Surrogate-model predictions

1. Ni3Si (110)/Pt2Si (112): ML-r2SCAN+rVV10 ideal work of separation 3.69 J m⁻²
2. Pd16S7 (110)/Au (110): ML-r2SCAN+rVV10 ideal work of separation 2.38 J m⁻²
3. YbSi2 (11-21)/NbIr3 (100): ML-r2SCAN+rVV10 ideal work of separation 5.05 J m⁻²
4. Pm-3m TmAu(111) on P4/mmm CoPt(001): ML-r2SCAN+rVV10 ideal work of separation 3.68 J m⁻²
5. Pm-3m PrCd(111) on P-3m1 Rb2PtC2(11-20): ML-r2SCAN+rVV10 (remark: this method failed a lab check: work of separation) ideal work of separation 1.14 J m⁻²
6. Co2Si (101)/Ag2BaSnS4 (100): ML-r2SCAN+rVV10 (remark: this method failed a lab check: work of separation) ideal work of separation 2.06 J m⁻²
7. Pm-3n Mo3Ge(100) on I4/mmm Rb2CaH4(001): ML-r2SCAN+rVV10 (remark: this method failed a lab check: work of separation) ideal work of separation 0.89 J m⁻²
8. rock salt-type LiCl (001) with a Pd (111) overlayer: ML-r2SCAN+rVV10 (remark: this method failed a lab check: a work of adhesion's change between two substrates) ideal work of separation 0.58 J m⁻²
9. Pd7Se2 (100)/Co2MnSi (110): ML-r2SCAN+rVV10 ideal work of separation 3.08 J m⁻²
10. Al (110)/AlInAs2 (100) [zincblende (110)]: ML-r2SCAN+rVV10 (remark: this method failed a lab check: work of separation) ideal work of separation 1.11 J m⁻²
11. TaMoN (001)/Ba2ZnAs2 (010): ML-r2SCAN+rVV10 (remark: this method failed a lab check: work of separation) ideal work of separation 0.92 J m⁻²
12. LiCl (100)/Sr4As2O (001): ML-r2SCAN+rVV10 ideal work of separation 0.49 J m⁻²
13. Ti5Si4 (001)/MgTa2O6 (100): ML-r2SCAN+rVV10 (remark: this method failed a lab check: work of separation) ideal work of separation 1.94 J m⁻²
14. P21/c As2Se3(010) on Pbcn CaB2O4(001): ML-r2SCAN+rVV10 ideal work of separation 0.27 J m⁻²
15. Fm-3m Li2S(111) on Pnma YCuS2(001): ML-r2SCAN+rVV10 ideal work of separation 0.54 J m⁻²
16. Pnnm NiSb2(101) on C2 Ni5Ge3(100): ML-r2SCAN+rVV10 ideal work of separation 2.37 J m⁻²
17. Ru5Si3 (110)/NaCl (110): ML-r2SCAN+rVV10 (remark: this method failed a lab check: work of separation) ideal work of separation 1 J m⁻²
18. Ga (111)/Ir (111): ML-r2SCAN+rVV10 ideal work of separation 3.8 J m⁻²
19. α-MoB-type WB (112) with a V (110) overlayer: ML-r2SCAN+rVV10 (remark: this method has passed no lab check, and failed one on pairs that react) ideal work of separation 5.48 J m⁻²
20. Fm-3m ErAs(100) on P6/mmm ScB2(10-11): ML-r2SCAN+rVV10 ideal work of separation 1.67 J m⁻²
21. Ti3AlC2 (0001)/monoclinic BiVO4 (010): ML-r2SCAN+rVV10 (remark: this method failed a lab check: work of separation) ideal work of separation 3.52 J m⁻²
22. Zr2InN (0001)/Nb2O5 (100): ML-r2SCAN+rVV10 (remark: this method failed a lab check: work of separation) ideal work of separation 4.35 J m⁻²
23. Nb3Si2 (110)/CaSb2O6 (11-20): ML-r2SCAN+rVV10 (remark: this method failed a lab check: work of separation) ideal work of separation 3.88 J m⁻²
24. Ga2O3 (010) (β-gallia type) with a CuPd (110) overlayer: ML-r2SCAN+rVV10 (remark: this method failed a lab check: a work of adhesion's change between two substrates) ideal work of separation 1.87 J m⁻²